Predictions of a model fitted to DFT for real and hypothetical materials (not first-principles results).

At the ML-r2SCAN+rVV10 level, Fm-3m AgCl(100) on R-3 CaPdF6(11-20), fit 2 (remark: this method failed a lab check) shows a work of interfacial separation of 0.49 J/m2.

At the ML-r2SCAN+rVV10 level, Pm-3m Sc3InN(110) on P4/mbm Hf3Si2(110) (remark: this method failed a lab check) shows a work of interfacial separation of 3.14 J/m2.

At the ML-r2SCAN+rVV10 level, SrSb2O6(10-12) on cubic HfO2(110) (remark: this method failed a lab check) shows a work of interfacial separation of 1.91 J/m2.

At the ML-r2SCAN+rVV10 level, P2/c MgWO4(110) on Pm-3m BaSnO3(100) (remark: this method failed a lab check) shows a work of interfacial separation of 1.19 J/m2.

At the ML-r2SCAN+rVV10 level, I4/mmm La2BiO2(101) on P63/mmc InGaO3(0001) (remark: this method failed a lab check) shows a work of interfacial separation of 1.57 J/m2.

According to ML-r2SCAN+rVV10, β-Co(100) on Mg2Ge(111), lattice match 2 (remark: this method failed a lab check) has a work of interfacial separation of 1.87 J/m2.

At the ML-r2SCAN+rVV10 level, RbTbS2(10-14) on hexagonal MoTe2(0001) (remark: this method failed a lab check) shows a work of interfacial separation of 0.33 J/m2.

At the ML-r2SCAN+rVV10 level, SrRuO3(100) on V3Ge(110) (remark: this method failed a lab check) shows a work of interfacial separation of 5.23 J/m2.